Surrogate-model predictions

formula, symmetry, case, functional, remark, "-1/-2 level, VBM-referenced [eV]"
theta-Al2O3, C2/m, Ca_Al substitutional defect immediately neighbouring Ca occupying one Al site, ML-estimated HSE06, shallow levels aren't counted, 1.68